Properties predicted by machine learning for materials that may not exist (not calculations).

ML-r2SCAN+rVV10 gives Hf-Nb-O glass (cation ratio Hf:Nb = 83:17) (remark: a learned potential made the glass) a mass density of 8.61 g/cm^3.

ML-r2SCAN+rVV10 gives a (001) slab of CaO4Ru2 (Pnma, No. 62) a surface formation energy of 1.69 J/m^2.

ML-r2SCAN+U gives silver trifluoride (AgF3) (R-3, No. 148) a valence-band hole effective mass of 2.04 m_0.

ML-r2SCAN+rVV10 gives (Te0.7Ge0.3)O2 glass (remark: a learned potential made the glass) a Young's modulus of 49.1 GPa.

ML-DFT (r2SCAN) gives the Er3Si5–InAlP2(001) interface a specific interfacial energy of -0.19 J/m^2.

ML-DFT (r2SCAN) predicts that the YIn–ZnSe(001) interface has a specific interfacial energy of -1.52 J/m^2.

ML-r2SCAN+rVV10 with HSE06 band edges gives R3c BiAlO3(11-20) on Cmc21 ZrGeTe4(010) a valence band offset ΔE_v (positive if lower in ZrGeTe4) of -2.56 eV.

ML-DFT (r2SCAN) gives PbLu2Se4 (Pnma) a predicted energy band gap of 2.14 eV.

ML-r2SCAN+rVV10 gives Li2TlCa4InO8 (I4mm) a predicted energy band gap of 0.91 eV.

ML-DFT (r2SCAN) predicts that Nb-Al-O glass (cation ratio Nb:Al = 91:9) (remark: a learned potential made the glass) has a zero-frequency dielectric constant of 21.5.

ML-r2SCAN with HSE06 band edges gives interstitial germanium in GeHgN2 (Pna2_1, No. 33) (remark: further charges may be stable) an acceptor ionization energy (0/-) of 1.65 eV.

ML-DFT (r2SCAN) gives AsB4Ru (P6/mmm, No. 191) a plasma energy ħω_p (r2SCAN) of 5.39 eV.

ML-r2SCAN+rVV10 gives the (101) surface of Sc6Te2Se (Pnma) a workfunction of 3.40 eV.

ML-DFT (r2SCAN) gives Fe/V site exchange in iron vanadate (FeVO4) (C2/m, No. 12) (charge: 0) a site-exchange energy for two neighboring atoms of 1.39 eV.

ML-DFT (r2SCAN) gives a largely disordered Y/ZrO2 gate stack, with 4.5 interfacial O atoms per nm² (remark: a learned potential made the glass) an unrelaxed work of adhesion of 5.05 J/m^2.

ML-r2SCAN+rVV10 with HSE06 band edges predicts that hydrogen in an interstitial position in LaPS4 (I4_1/acd, No. 142) (defect formation energy minimized over growth conditions) (remark: further charges may be stable) has a formation energy (E_F = E_g/2) of 1.46 eV.